Machine-learning estimates, not calculations

L21 Co2FeAl(110)/tetragonal Sr2ZnN2(001) by ML-estimated r²SCAN+rVV10 (remark: this method failed a lab check: work of separation) -> ideal work of separation 0.99 J/m²
tetragonal BaNb4O6(001)/cubic sodium chloride (110) by ML-estimated r²SCAN+rVV10 (remark: this method failed a lab check: work of separation) -> ideal work of separation 0.77 J/m²
bcc lithium(111)/rhombohedral RbSmSe2(0001) by ML-estimated r²SCAN+rVV10 (remark: this method failed a lab check: work of separation) -> ideal work of separation 0.31 J/m²
P-31m SrSb2O6(10-11) on P21/m HfSe3(10-1) by ML-estimated r²SCAN+rVV10 -> ideal work of separation 0.55 J/m²